Output of a DFT surrogate for possibly hypothetical materials:

Q: What does ML-r²SCAN+rVV10 with HSE06 band edges give for nitrogen replacing sulfur (N_S) in Sr2Mg3S5 (I4/mmm) (remark: further charges may be stable)?
A: The (−/0) charge transition level above the VBM is 0.96 eV.

Q: What does ML-r²SCAN+rVV10 give for orthorhombic AuSn4 (010)/NaCl-type GdSb (100), lattice match 2 (remark: this method failed a lab check)?
A: The W_sep is 0.87 J/m2.

Q: What does ML-r²SCAN give for K4Y3InO8 (R-3m)?
A: The electron band mass is 0.49 mₑ.

Task: estimate the ML-r²SCAN+U and HSE06 result for NaVRh2O6 (Pnma).
Answer: low-frequency dielectric constant 11.6

Task: estimate the ML-r²SCAN result for LiAgCl2 (I-42d).
Answer: enthalpy of formation -1.36 eV per atom

Q: What does ML-PBEsol give for Nb2Ca12N3 (R-3m)?
A: The electron-phonon resistivity at 300 K is 25.0 μΩ-cm.

Q: What does ML-r²SCAN give for PdAg3Pt4 (P4/mmm)?
A: The bulk modulus K is 186 GPa.

Task: estimate the ML model of the study of a defect (r²SCAN, against HSE06's band edges) result for Mg on Li's site in Na3Li3As2 (P-3m1) (remark: further charges may be stable).
Answer: formation energy of the defect with the Fermi level at mid-gap, under growth conditions that favour it 0.15 eV

Task: estimate the ML-HSE06 result for RbAgSe2 (Pmmm).
Answer: predicted band-gap energy 0.16 eV

Q: What does ML-r²SCAN+rVV10 with HSE06 band edges give for the VN (100)/single-layer MoS2 junction (remark: this method failed a lab check)?
A: The Schottky barrier Φ_n is 0.22 eV.

Q: What does ML-HSE06 give for silicon replacing aluminum (Si_Al) in GaAl7N8 (Cm) (remark: further charges may be stable)?
A: The (0/+) charge transition level above the VBM is 5.23 eV.

Q: What does ML-r²SCAN with HSE06's shift give for a-Sn-Zn-W-O (cation ratio Sn:Zn:W = 70:22:8) (remark: a learned potential made the glass; this method failed a lab check)?
A: The predicted E_Tauc is 2.71 eV.

Task: estimate the ML-r²SCAN result for Ag5DySe4 (Immm).
Answer: electron band mass 0.124 mₑ

Task: estimate the ML-r²SCAN+rVV10 result for amorphous silicon-carbon-oxygen-hydrogen (45 at.% Si, 22 at.% C, 8 at.% O and 25 at.% H, ρ = 2.064 g/cm³) (remark: a learned potential made the glass).
Answer: Young modulus 87 GPa

Q: What does ML-r²SCAN give for Ca2SrUO6 (R3) (T = 300 K)?
A: The lattice contribution to thermal conductivity in the isotopically pure limit is 4.7 W m⁻¹ K⁻¹.

Q: What does ML-r²SCAN and HSE06 give for Rb3Ca2BiO6 (C2/m)?
A: The high-frequency relative permittivity is 3.36.